Estimates, from a fitted model

For each compound: ML-estimated average atomic volume [Å³ per atom]; ML-estimated enthalpy of formation ΔH_f [eV/atom]
K2Th3As7O38 = 17.17, -1.44
Np2BrO10 = 17.06, -1.77
K2Th2.98Ce0.02MgMo8O32 = 15.71, -2.52
SrMgUH24Ru3O23 = 9.14, -1.37
K3US3ClO (Pca2_1) = 27.2, -1.99
KLiUSe2O8 = 15.65, -2.03
U3Mg2Li10Ti2O20 = 10.44, -2.90
NpZnCrO = 15.13, -1.33
U2FeIn8 = 23.4, -0.18
UON = 13.18, -2.57
ThNb2Te7 = 28.8, -0.73
AmSb2ClO4 = 16.46, -2.15
LiNpH2SO7 = 11.75, -2.02
TmTh = 31.5, -0.05
Rb2NpCrCl2O12 (P2_1/c) = 16.82, -1.35
Th3Yb5 = 36.1, -0.05
U2Ge2S7 = 22.9, -1.18
Sr2PaMoO6 = 14.05, -3.12
Pu2STe2 = 28.4, -1.66
U2Ti3C4 = 13.11, -0.74